## CeNiSb (F-43m), Cu on Sb's site
ML-r²SCAN+rVV10 with HSE06 band edges results
remark: further charges may be stable
donor level (+/0) above E_v: 0.18 eV

## LaYO₃ (Pnma), lanthanum self-interstitial (Laᵢ)
ML-DD-RSH-CAM results
remark: further charges may be stable
donor level (+/0) above E_v: 5.79 eV